{"compound": "cubic Si(110)/hexagonal ZnO(10-10) junction, lattice match 2", "method": "ML-r2SCAN+rVV10", "remark": "this method failed a lab check", "W_sep [J/m2]": 2.1}
{"compound": "Fe5RhCo2", "space_group": "I4/mmm", "method": "ML-r²SCAN", "plasma frequency ωp [eV]": 5.6}